These calculated values have been blurred a little, so none is exact

With approximate HSE06, we obtain for strontium on the hafnium site next to strontium on the hafnium site in monoclinic HfO2 (No. 14) (remark: the host may rearrange around Sr_Hf–Sr_Hf(-2); the host may rearrange around Sr_Hf(0)) a complex binding energy ((Sr_Hf–Sr_Hf)′′ formed from Sr_Hf′′ + Sr_Hf×, positive if bound) of 1.34 eV.